Estimates, from a fitted model

Columns: ML-estimated total thermal conductivity [W/(cm K)]; ML-estimated volume per atom V₀ [Å³]; ML-estimated formation enthalpy [eV per atom]; ML-estimated polycrystalline bulk modulus [GPa]
Rh14.94Pd0.06Ir2S15: 0.065, 15.50, -0.48, 160
NaAsW2O9: 0.022, 13.34, -2.0, 61
Ba2K3Cl7 (space group I4/mmm): 0.014, 31.9, -2.6, 21
Ga0.58In0.42As: 0.09, 24.8, -0.35, 67
Al2Ge4H4O13: 0.045, 10.83, -2.1, 74
Bi3Fe5O12: 0.035, 13.55, -1.5, 90
Ta2Ti5 (space group R-3m): 0.12, 17.61, -0.02, 120
HoLiS2: 0.029, 20.5, -2.1, 52
CoCrO2: 0.10, 10.19, -1.8, 180
Cd0.7Ba0.3Se: 0.009, 28.7, -1.2, 41
AgBO2: 0.029, 11.77, -1.7, 65
Ag2RbI3: 0.0016, 37.7, -0.78, 11
Bi2O: 0.08, 23.1, -0.56, 70
C0.2Mg2Si0.8: 0.047, 19.77, -0.18, 60
Al2Zr3Mg3Se12: 0.011, 23.9, -1.4, 52
Hf3Sb4Te3: 0.08, 25.4, -0.69, 75
Cs3I3Br8: 0.0033, 39.1, -1.1, 9
SrH2O2: 0.08, 11.96, -2.0, 32
AgHoSe2: 0.009, 24.7, -1.4, 56
Ho3Fe5O12: 0.054, 11.79, -2.6, 160
BaH4SO6: 0.011, 11.44, -1.8, 34
InAsTe3 (space group R-3): 0.0067, 30.0, -0.20, 34
Cd3NaS3: 0.016, 24.0, -0.8, 41
Nd3Sb3PtS6O4: 0.014, 20.0, -1.8, 71